* amorphous Ge31As17S52: ML-r2SCAN (remark: a learned potential made the glass) ε(0) 10.1
* BaCu2Ga(01-15) surface in R-3m: ML-r2SCAN workfunction 2.82 eV
* Te41Ge33Se20Al6 glass: ML-r²SCAN+D3 (remark: a learned potential made the glass) formation energy -0.09 eV per atom
* Si0.37N0.26H0.37 glass (density 2.431 g/cm³): ML-r²SCAN+rVV10 (remark: a learned potential made the glass) elastic modulus (E) 123 GPa
* YPdNi6Al4 in P-6m2: ML-r2SCAN modulus of elasticity in shear 67 GPa
* TiS2(0001) covered by ScAl3(111): ML-r²SCAN+rVV10 (remark: this method failed a lab check) work of separation per unit area 1.21 J/m2
* Au(111)/Ba3In2O6(001) stack: ML-r²SCAN+rVV10 with HSE06 band edges (remark: this method failed a lab check) barrier height ΦBn 0.43 eV
* Ir5Si4 in P63/mmc: ML-r2SCAN plasma frequency ωp 4.24 eV
* CaYSbO in P4/nmm: ML-r2SCAN incompressibility 63 GPa
* ZnO-In2O3-Al2O3 glass (20.7 mol% In2O3 and 17.2 mol% Al2O3, balance ZnO): ML-r²SCAN+rVV10 (remark: a learned potential made the glass) elastic modulus (E) 105 GPa
* NbH2 on a Si(111) substrate, with Zr segregation: ML-r2SCAN interfacial energy 0.38 J/m2
* Li2TbYTe4 in Cm: ML-DD-RSH-CAM with spin-orbit coupling (remark: 4f levels left out) predicted VBM–CBM gap 1.47 eV
* Co6Ga5Al(010) surface in Cmmm: ML-r2SCAN workfunction 4.85 eV
* AgAlGeTe4 in I-4, substitutional Fe on the Al site: ML-r²SCAN with HSE06 band edges (remark: further charges may be stable) (-/0) acceptor level above the valence band 0.60 eV
* Lu3InO6 in R-3, O-site vacancy: ML-DD-RSH-CAM (remark: further charges may be stable) (0/+) donor level above the valence band 4.02 eV
* WSe2(0001) covered by SrPd5(0001): ML-r²SCAN+rVV10 (remark: this method failed a lab check) work of separation per unit area 1.20 J/m2